1. TiAl3(112) [I4/mmm] on top of BaTe(100) [Fm-3m]: ML-r2SCAN+rVV10 with HSE06 band edges (remark: this method failed a lab check) E_c − E_F at the interface 0.43 eV
2. AuSn(10-10) [P6_3/mmc] on top of SrTiO3(100) [Pm-3m]: ML-r2SCAN+rVV10 with HSE06 band edges (remark: this method failed a lab check) E_c − E_F at the interface 0.26 eV
3. I4/mmm ZrH2(101) on C2/m Ca3V2O8(201): ML-r2SCAN+rVV10 with HSE06 band edges (remark: this method failed a lab check) E_c − E_F at the interface 0.62 eV
4. Cu2GeTe3(101) [Imm2] on top of InI(010) [Cmcm]: ML-r2SCAN+rVV10 with HSE06 band edges (remark: this method failed a lab check) E_c − E_F at the interface 0.94 eV
5. Fm-3m Ni(100) on R-3c NaNO3(0001): ML-r2SCAN+rVV10 with HSE06 band edges (remark: this method failed a lab check) E_c − E_F at the interface 1.22 eV
6. Pm-3m TaIr3(110) on P-3m1 Cs2PtC2(10-10): ML-r2SCAN+rVV10 with HSE06 band edges (remark: this method failed a lab check) E_c − E_F at the interface 0.53 eV
7. Ag(110) [Fm-3m] on top of AlN(10-10) [P6_3mc]: ML-r2SCAN+rVV10 with HSE06 band edges (remark: this method failed a lab check) E_c − E_F at the interface 3.10 eV
8. Im-3m Nb(110) on P-43m Cu3NbS4(110): ML-r2SCAN+rVV10 with HSE06 band edges (remark: this method failed a lab check) E_c − E_F at the interface 0.78 eV